Neural-network predictions for real and hypothetical materials.

According to ML-DFT (r2SCAN), a GaRh gate on a-SiO₂ (remark: a learned potential made the glass; this method failed a lab check) has an effective gate work function φ_m,eff of 4.34 eV.
According to ML-DFT (r2SCAN), crystalline NbVN2 on amorphous HfSiO4 (remark: a learned potential made the glass; this method failed a lab check) has an effective gate work function φ_m,eff of 4.05 eV.
According to ML-DFT (r2SCAN), a CaSn gate on a-HfO₂ (remark: a learned potential made the glass; this method failed a lab check) has an effective gate work function φ_m,eff of 3.28 eV.
At the ML-DFT (r2SCAN) level, a largely disordered AuHf gate on a-HfO₂ (remark: a learned potential made the glass; this method failed a lab check) shows an effective gate work function φ_m,eff of 3.58 eV.
At the ML-DFT (r2SCAN) level, a W₃Bi gate on a-SiO₂ (remark: a learned potential made the glass; this method failed a lab check) shows an effective gate work function φ_m,eff of 4.10 eV.
According to ML-DFT (r2SCAN), a Mg₃Ca gate on a-HfSiO₄, with 7 O/nm² at the interface (remark: a learned potential made the glass; this method failed a lab check) has an effective gate work function φ_m,eff of 3.62 eV.
At the ML-DFT (r2SCAN) level, a Mg₃Ba gate on a-Al₂O₃, with 4.5 O/nm² at the interface (remark: a learned potential made the glass; this method failed a lab check) shows an effective gate work function φ_m,eff of 3.15 eV.
According to ML-DFT (r2SCAN), a V₃Ba gate on a-SiO₂ (remark: a learned potential made the glass; this method failed a lab check) has an effective gate work function φ_m,eff of 2.87 eV.
According to ML-DFT (r2SCAN), crystalline Ti3Al on amorphous HfO2 (remark: a learned potential made the glass; this method failed a lab check) has an effective gate work function φ_m,eff of 3.66 eV.
At the ML-DFT (r2SCAN) level, a BaOs gate on a-SiO₂ (remark: a learned potential made the glass; this method failed a lab check) shows an effective gate work function φ_m,eff of 2.83 eV.
According to ML-DFT (r2SCAN), a crystalline W₃ZrC₄ gate on a-Al₂O₃ (remark: a learned potential made the glass; this method failed a lab check) has an effective gate work function φ_m,eff of 3.97 eV.
According to ML-DFT (r2SCAN), crystalline Nb3Al on amorphous Al2O3 (remark: a learned potential made the glass; this method failed a lab check) has an effective gate work function φ_m,eff of 3.91 eV.
At the ML-DFT (r2SCAN) level, an Au₃Lu gate on a-ZrO₂ (remark: a learned potential made the glass; this method failed a lab check) shows an effective gate work function φ_m,eff of 3.98 eV.
According to ML-DFT (r2SCAN), an Y₃Tc gate on a-HfSiO₄, with 4.5 O/nm² at the interface (remark: a learned potential made the glass; this method failed a lab check) has an effective gate work function φ_m,eff of 3.70 eV.
According to ML-DFT (r2SCAN), a Tl₃Ni gate on a-ZrO₂ (remark: a learned potential made the glass; this method failed a lab check) has an effective gate work function φ_m,eff of 3.91 eV.
At the ML-DFT (r2SCAN) level, a crystalline TiVN₂ gate on a-HfO₂, with 7 O/nm² at the interface (remark: a learned potential made the glass; this method failed a lab check) shows an effective gate work function φ_m,eff of 5.29 eV.
At the ML-DFT (r2SCAN) level, a Ru₃Be gate on a-HfSiO₄, with 7 O/nm² at the interface (remark: a learned potential made the glass; this method failed a lab check) shows an effective gate work function φ_m,eff of 5.37 eV.
According to ML-DFT (r2SCAN), a crystalline AlNb gate on a-HfSiO₄ (remark: a learned potential made the glass; this method failed a lab check) has an effective gate work function φ_m,eff of 4.03 eV.
At the ML-DFT (r2SCAN) level, a Ni₃Al gate on a-ZrO₂ (remark: a learned potential made the glass; this method failed a lab check) shows an effective gate work function φ_m,eff of 4.17 eV.
At the ML-DFT (r2SCAN) level, W3Hf on amorphous Al2O3 (remark: a learned potential made the glass; this method failed a lab check) shows an effective gate work function φ_m,eff of 3.82 eV.
At the ML-DFT (r2SCAN) level, largely disordered Sr3Nb on amorphous Al2O3 with 7 O/nm² between them (remark: a learned potential made the glass; this method failed a lab check) shows an effective gate work function φ_m,eff of 3.06 eV.
According to ML-DFT (r2SCAN), an AuTc gate on a-Al₂O₃ (remark: a learned potential made the glass; this method failed a lab check) has an effective gate work function φ_m,eff of 4.70 eV.
According to ML-DFT (r2SCAN), a TiTa gate on a-Al₂O₃ (remark: a learned potential made the glass; this method failed a lab check) has an effective gate work function φ_m,eff of 3.75 eV.
According to ML-DFT (r2SCAN), an Y₃Ba gate on a-Al₂O₃ (remark: a learned potential made the glass; this method failed a lab check) has an effective gate work function φ_m,eff of 3.28 eV.